{"compound": "nickel diantimonide deposited on cadmium selenide (000-1)", "method": "ML-r²SCAN with HSE06 band edges", "remark": "this method failed a lab check", "electron barrier height [eV]": 0.33}